ML-r2SCAN meta-GGA gives the (110) surface of Tl2HgSnTe4 (I-42m) a valence band maximum below the vacuum level of 4.56 eV.
ML-r2SCAN meta-GGA predicts that the (001) surface of La3Rh7Ge4 (C2/m) has a surface energy of 1.36 J/m^2.
ML-r2SCAN meta-GGA gives the Sr/Ga2AsSb (001) interface an interface energy per unit area of -2.80 J/m^2.
ML-r2SCAN meta-GGA predicts that the Pd2Ge/H-terminated diamond (100) interface has an interface energy per unit area of 1.44 J/m^2.
ML-r2SCAN meta-GGA predicts that HfAlOxNy glass (Hf:Al = 57:43, O:N = 28:72) (remark: a learned potential made the glass) has a low-frequency dielectric constant of 19.2.
ML-HSE06 + spin-orbit coupling predicts that Al0.0625Ga0.9375As/GaAs0.4375Sb0.5625 on InP(001) (remark: this method failed a lab check) has a conduction band offset ΔEc (positive if lower in Al0.0625Ga0.9375As) of 0.25 eV.
ML-r2SCAN+U gives the (012) surface of MnGeBO5 (P21/m) a surface energy of 0.79 J/m^2.
ML-r2SCAN with HSE06 band edges predicts that a Br_S center in MoScZnS4 (Imma) (at the allowed chemical potentials that minimize its formation energy) (remark: further charges may be stable) has a midgap formation energy of 0.37 eV.